Surrogate-model predictions for real and hypothetical materials:

Calculations on VRh4Au5 in P4/mmm with ML-DFT-r2SCAN yield a universal anisotropy of 1.0.

Calculations on Ni2Ru3Cu in P4/mmm with ML-DFT-r2SCAN yield a free-carrier plasma energy without interband screening of 5.6 eV.

Calculations on SmEu7Cd8Pb8 in P63mc with ML-DFT-r2SCAN yield an E_coh with spin-orbit coupling of 2.4 eV/atom.

Calculations on P42/ncm AuBr(001) on Fm-3m HfO2(110) with ML-r2SCAN+rVV10 with HSE06 band edges yield a barrier height for electrons going from HfO2 to AuBr of -2.3 eV.